Output of a DFT surrogate for known or invented materials.

orthorhombic PbUO<sub>4</sub> in Pbcm, No. 57 by ML-r²SCAN => high-frequency dielectric constant 5.42
tetragonal LiGeBO<sub>4</sub> in I-4, No. 82, Ga substitutional on Ge by ML-r²SCAN with HSE06 band edges (remark: further charges may be stable) => (0/-) CTL above the VBM 2.13 eV
cubic AgBr(100)/cubic CsAu(110) junction by ML-r²SCAN+rVV10 (remark: this method failed a lab check) => ideal work of separation (W<sub>sep</sub>) 0.67 J/m²
amorphous Sb10Si10Se80 by ML-r²SCAN+D3 (remark: a learned potential made the glass) => formation energy E<sub>f</sub> -0.11 eV per atom